ML-r2SCAN with HSE06 band edges gives the ScRu/4H-SiC(0001) metal-semiconductor junction (remark: this method failed a lab check) a Schottky barrier to the conduction band of 1.3 eV. ML-r2SCAN with HSE06 band edges gives TiB on ZnO(000-1) (remark: this method failed a lab check) a Schottky barrier to the conduction band of -0.1 eV.